{"formula": "amorphous As0.44Te0.39Sb0.12Se0.05", "xc": "ML-r2SCAN+D3", "remark": "a learned potential made the glass", "estimated E_g excluding tail states [eV]": 1.1}
{"formula": "amorphous Al0.43Ge0.39La0.18O1.7", "xc": "ML-HSE06", "remark": "a learned potential made the glass", "estimated bandgap with tail states [eV]": 5.1}